Ru3Cu12Al (P4/mmm, #123) by ML-r2SCAN → resistivity times mean free path 12.7 ×10⁻¹⁶ Ω m²
KPd2Ga4 (Immm) by ML-r2SCAN → resistivity times mean free path 16.0 ×10⁻¹⁶ Ω m²
GeZnSn (P2/m) by ML-r2SCAN → resistivity times mean free path 27.9 ×10⁻¹⁶ Ω m²
S5Ag2Ni (I4/mcm, #140) by ML-r2SCAN → resistivity times mean free path 74 ×10⁻¹⁶ Ω m²
Y3Mg2Pd2 (C2/m) by ML-r2SCAN → resistivity times mean free path 19.8 ×10⁻¹⁶ Ω m²
Sc20Os3Pd16Ru (P4/mmm) by ML-r2SCAN → resistivity times mean free path 13.3 ×10⁻¹⁶ Ω m²
CaCu2Au10 (Fmmm, #69) by ML-r2SCAN → resistivity times mean free path 15.7 ×10⁻¹⁶ Ω m²
Ni2CrSnO6 (R3, #146) by ML-r2SCAN+U → resistivity times mean free path 66 ×10⁻¹⁶ Ω m²
Mg3ScAl3Si2Ni6 (Imm2, #44) by ML-r2SCAN → resistivity times mean free path 15.2 ×10⁻¹⁶ Ω m²
La6Y3Fe3Cu3N4 (P4mm, #99) by ML-r2SCAN → resistivity times mean free path 32.4 ×10⁻¹⁶ Ω m²
Al3Ni4Mo10Ru (P-42m) by ML-r2SCAN → resistivity times mean free path 17.2 ×10⁻¹⁶ Ω m²
Zr3Cu2Ag (P4/mmm, #123) by ML-r2SCAN → resistivity times mean free path 13.0 ×10⁻¹⁶ Ω m²
BaMg2AgGa (I4mm) by ML-r2SCAN → resistivity times mean free path 15.7 ×10⁻¹⁶ Ω m²
Sc3ZnPt12 (P4/mmm, #123) by ML-r2SCAN → resistivity times mean free path 10.7 ×10⁻¹⁶ Ω m²
Ba2Pt4AuSn3 (P-4m2) by ML-r2SCAN → resistivity times mean free path 16.5 ×10⁻¹⁶ Ω m²
Sr10Al3Bi20Pd5Pt2 (Amm2) by ML-r2SCAN+rVV10 → resistivity times mean free path 35.1 ×10⁻¹⁶ Ω m²
Y3Sc3CoIn2 (P-62m, #189) by ML-r2SCAN → resistivity times mean free path 26.5 ×10⁻¹⁶ Ω m²
Y2Co2Pt5Al (P4/mbm, #127) by ML-r2SCAN → resistivity times mean free path 23.0 ×10⁻¹⁶ Ω m²
Mg4Rh2Bi5 (P2/m, #10) by ML-r2SCAN → resistivity times mean free path 15.0 ×10⁻¹⁶ Ω m²
Y2Ti3Ge4 (P2_1/c, #14) by ML-r2SCAN → resistivity times mean free path 29.6 ×10⁻¹⁶ Ω m²
Sr5RhZn2 (Pbam) by ML-r2SCAN → resistivity times mean free path 38.6 ×10⁻¹⁶ Ω m²
K2Hf3Co6Si6Mo3Au2 (P21/m) by ML-r2SCAN+rVV10 → resistivity times mean free path 33.2 ×10⁻¹⁶ Ω m²
Sc4CuAu2Zn (R-3m, #166) by ML-r2SCAN → resistivity times mean free path 12.4 ×10⁻¹⁶ Ω m²
BaRu3Al5 (Fddd, #70) by ML-r2SCAN → resistivity times mean free path 24.0 ×10⁻¹⁶ Ω m²
CuZnSn (Pnma) by ML-r2SCAN → resistivity times mean free path 10.9 ×10⁻¹⁶ Ω m²
W2Al9Sn (Pnma, #62) by ML-r2SCAN → resistivity times mean free path 28.0 ×10⁻¹⁶ Ω m²
VRu2Ir (Amm2, #38) by ML-r2SCAN → resistivity times mean free path 7.9 ×10⁻¹⁶ Ω m²
Sn3Pt2Sb4 (C2/m, #12) by ML-r2SCAN+rVV10 → resistivity times mean free path 21.4 ×10⁻¹⁶ Ω m²
Y5IrSn4 (P4/mmm, #123) by ML-r2SCAN → resistivity times mean free path 20.9 ×10⁻¹⁶ Ω m²
Tb2AgAu4Sn3 (R3) by ML-r2SCAN → resistivity times mean free path 22.2 ×10⁻¹⁶ Ω m²
TaAu2GaGe (P-3m1, #164) by ML-r2SCAN → resistivity times mean free path 15.9 ×10⁻¹⁶ Ω m²
Pd2InSn2 (P4/mbm, #127) by ML-r2SCAN → resistivity times mean free path 17.1 ×10⁻¹⁶ Ω m²